crystal  space group  theory  estimated band-gap energy [eV]
monoclinic Ag₃As₂  P2/m, no. 10  ML-r2SCAN+rVV10  0.00
trigonal SrZn₂MoN₄  P3₁21, no. 152  ML-r2SCAN meta-GGA  2.15
monoclinic Cd₃PI₂Br  Pm, no. 6  ML-r2SCAN+rVV10  1.67
Be2YAgMn2O7  Ima2  ML-r2SCAN meta-GGA  0.78